A fitted model's guesses for real and hypothetical materials

Crystal  Theory  Remark  Work of separation [J m-2]
cubic AlAs(110) deposited on trigonal MgO2H2(0001)  ML-r2SCAN+rVV10  this method failed a lab check  0.2
tetragonal Hf3Si2(110) deposited on monoclinic NbSb2(20-1), lattice match 4  ML-r2SCAN+rVV10  this method failed a lab check  3.0
orthorhombic YGe(010) deposited on hexagonal MoS2(0001)  ML-r2SCAN+rVV10  this method failed a lab check  1.0
cubic LiBr(100) deposited on cubic RuSi(110)  ML-r2SCAN+rVV10  this method failed a lab check  0.4
monoclinic B4C(010) deposited on orthorhombic GaO2H(100)  ML-r2SCAN+rVV10  this method failed a lab check  2.0
monoclinic SrSiO3(10-1) deposited on cubic PbSe(111)  ML-r2SCAN+rVV10  this method failed a lab check  0.4
NaCl-type TbAs(100) deposited on tetragonal SrAu2O4(110)  ML-r2SCAN+rVV10  this method failed a lab check  2.4
rutile-type RuO2(110) deposited on trigonal Ta2C(0001), lattice match 3  ML-r2SCAN+rVV10  this method failed a lab check  5.1
P-3m1 Pd3P2S8(0001) on Pm-3m Ca3BiN(100)  ML-r2SCAN+rVV10  this method failed a lab check  0.9
cubic TiN(100) deposited on tetragonal Pd4Se(100)  ML-r2SCAN+rVV10  this method failed a lab check  2.6
rhombohedral Ni3S2(01-12) deposited on B3 BeTe(110)  ML-r2SCAN+rVV10  this method failed a lab check  0.8
tetragonal Sn(110) deposited on cubic BeS(110)  ML-r2SCAN+rVV10  this method failed a lab check  0.3
rhombohedral MoS2(0001) deposited on scheelite HfGeO4(001)  ML-r2SCAN+rVV10  this method failed a lab check  0.4
hexagonal MoC(10-10) deposited on NaCl-type KI(110), lattice match 3  ML-r2SCAN+rVV10  this method failed a lab check  0.3
Pm-3m FeRh(100) on Pm-3m CuAu3(111)  ML-r2SCAN+rVV10  this method failed a lab check  3.3
tetragonal InGaSb2(100) [zincblende (110)] deposited on monoclinic Zn2V2O7(111)  ML-r2SCAN+rVV10  this method failed a lab check  0.6